Estimates for ideal, clean interfaces

I4/mcm CoSn2(110) on I4/mmm MoSi2(110) was studied in surrogate r²SCAN+rVV10, where its work per unit area to separate the interface into two free surfaces equals 2.17 J m-2.